BaHfWO6 (Pnma), O_i defect, in the growth that favours it most by ML-r²SCAN with HSE06 band edges (remark: further charges may be stable) → formation energy at the VBM for charge state 0 2.1 eV
Ba2MnTiO6 (C2/m) by ML-r²SCAN+U → DOS effective mass md* of the conduction band 6 m0
CoPt(001)/β-W(100) stack, fit 4 by ML-r²SCAN+rVV10 → ΔΦ (CoPt relative to W) -0.2 eV
V2NbRh9 (P4/mmm) by ML-DFT-r2SCAN → lowest free-carrier plasma energy 4.9 eV
TlFeMo2O8 (Pnma), at 300 K by ML-DFT-r2SCAN → c-axis phonon thermal conductivity kph 0.6 W m⁻¹ K⁻¹
BaYZn4 (Imm2) by ML-DFT-r2SCAN → solar energy absorption of an opaque layer 38 %
Rh3In3Ga (R-3m) by ML-DFT-r2SCAN → volumetric mass density 10 g/cc
Y3RhPt2ZnSn2 (P-43m) by ML-DFT-r2SCAN → ε2^inter(1.25 eV) 15